# Output of a DFT surrogate for possibly hypothetical materials

ML-r2SCAN+rVV10 run on P-Se-As glass (35 at.% Se and 22 at.% As, balance P) (remark: a learned potential made the glass) finished: density = 3.76 g/cm³